# Estimates from a network trained on simulations for possibly hypothetical materials

- amorphous Ti0.7Y0.3O1.35N0.34 on GaN: ML-r2SCAN with hybrid band edges (remark: a learned potential made the glass; this method failed a lab check) CBO (barrier for electrons) 0.48 eV
- MoSe2 monolayer covered by B0.7Sr0.3O1.35: ML-r2SCAN with hybrid band edges (remark: a learned potential made the glass; this method failed a lab check) CBO (barrier for electrons) 3.03 eV
- 4H-SiC covered by Si0.8Ba0.2O1.8: ML-r2SCAN with hybrid band edges (remark: a learned potential made the glass; this method failed a lab check) CBO (barrier for electrons) 2.33 eV
- amorphous Dy0.8Al0.2O1.29N0.14 on monolayer MoTe2: ML-r2SCAN with hybrid band edges (remark: a learned potential made the glass; this method failed a lab check; 4f levels left out) CBO (barrier for electrons) 2.63 eV
- Si covered by Ca0.7Nb0.3O1.45: ML-r2SCAN with hybrid band edges (remark: a learned potential made the glass; this method failed a lab check) CBO (barrier for electrons) 1.06 eV
- amorphous Ta0.7Ga0.3O2.2 on InP: ML-r2SCAN with hybrid band edges (remark: a learned potential made the glass; this method failed a lab check) CBO (barrier for electrons) 2.04 eV
- WS2 monolayer covered by Hf2Y2O7: ML-r2SCAN with hybrid band edges (remark: a learned potential made the glass; this method failed a lab check) CBO (barrier for electrons) 2.72 eV
- Ge7Sn covered by Zr0.9Zn0.1O1.9: ML-r2SCAN with hybrid band edges (remark: a learned potential made the glass; this method failed a lab check) CBO (barrier for electrons) 2.57 eV